Surrogate-model predictions for known or invented materials.

## a-Al0.56Sc0.23La0.21O1.5
ML-r2SCAN results
remark: a learned potential made the glass
formation energy E_f: -3.4 eV/atom

## a-YSiAlOxNy (Y:Si:Al = 34:33:33, O:N = 85:15)
ML-r2SCAN results
remark: a learned potential made the glass
formation energy E_f: -3.0 eV/atom

## a-Ga0.27Ge0.1S0.63
ML-r2SCAN+D3 results
remark: a learned potential made the glass
formation energy E_f: -0.6 eV/atom

## a-As0.26Sb0.09Te0.65
ML-r2SCAN+D3 results
remark: a learned potential made the glass
formation energy E_f: 0.1 eV/atom

## amorphous Al79Si16Ti5 oxide
ML-r2SCAN results
remark: a learned potential made the glass
formation energy E_f: -3.1 eV/atom

## a-Ga₁₄As₄Te₇₂Se₁₀ (at.%)
ML-r2SCAN+D3 results
remark: a learned potential made the glass
formation energy E_f: -0.1 eV/atom

## a-Ge0.12As0.35Se0.5S0.03
ML-r2SCAN+D3 results
remark: a learned potential made the glass
formation energy E_f: -0.1 eV/atom

## a-SiTaAlOxNy (Si:Ta:Al = 68:25:7, O:N = 69:31)
ML-r2SCAN results
remark: a learned potential made the glass
formation energy E_f: -2.2 eV/atom

## a-Ge0.12Sb0.2Se0.68
ML-r2SCAN+D3 results
remark: a learned potential made the glass
formation energy E_f: -0.2 eV/atom

## a-Si0.06Sb0.07Se0.5S0.37
ML-r2SCAN+D3 results
remark: a learned potential made the glass
formation energy E_f: -0.1 eV/atom

## amorphous Si71Sc29 oxynitride with 6% N
ML-r2SCAN results
remark: a learned potential made the glass
formation energy E_f: -3.0 eV/atom

## a-Ga0.09Ge0.09Se0.55S0.27
ML-r2SCAN+D3 results
remark: a learned potential made the glass
formation energy E_f: -0.1 eV/atom

## amorphous Ta22Se69Te9
ML-r2SCAN+D3 results
remark: a learned potential made the glass
formation energy E_f: -0.5 eV/atom

## a-Ge0.28As0.03Sb0.31Se0.38
ML-r2SCAN+D3 results
remark: a learned potential made the glass
formation energy E_f: -0.1 eV/atom

## amorphous Y44Si34Ta22 oxide
ML-r2SCAN results
remark: a learned potential made the glass
formation energy E_f: -3.3 eV/atom

## a-Ga0.07Si0.04Te0.89
ML-r2SCAN+D3 results
remark: a learned potential made the glass
formation energy E_f: 0.0 eV/atom